Surrogate-model predictions

Fm-3m TbAs(100) on Fd-3m SrPd2(111)
functional: estimated r2SCAN+rVV10
W_sep: 1.47 J/m^2